Provenance: each value below was estimated by a machine-learned model emulating the named method, and none was calculated or measured. Some random noise has been added.

Q: What is the ML-HSE06 capture energy (drop in energy on adding one neutral interstitial to the neutral cluster) for a dopant-vacancy complex of composition C2V in germanium after capturing the Hf_i defect? A: 5.94 eV.
Result for an extra Mo atom between lattice sites held at a monovacancy with one As substituted in its first shell in germanium, ML-HSE06 level, neutral-interstitial binding energy: about 3.32 eV.
What does ML-HSE06 give for the defect binding energy (pair and separate parts all uncharged, positive means bound) of the Li_i defect immediately neighbouring the La-on-Ge substitution in germanium? 1.53 eV.
For reference, the ML-HSE06 trapping energy (energy released when the neutral cluster binds one more neutral interstitial) for an interstitial Cr atom held at the vacancy-dopant cluster Ge2V in silicon is about 2.9 eV.
The short answer is that the ML-HSE06 interstitial trapping energy for silicon containing a single Ni interstitial attached to the SbV cluster (remark: all defects neutral) is 3.4 eV.
The ML-HSE06 result for the pair binding energy (neutral charge states, negative if unbound) of germanium with a single Mo atom replacing Ge sitting right next to substitutional Cd on the Ge site is -0.5 eV.
With exchange and correlation described by ML-HSE06, the trap binding energy (last interstitial only, all species neutral, positive if trapped) for silicon containing the Fe_i defect attached to a cluster of three C substituted next to a vacancy is about 2.7 eV.
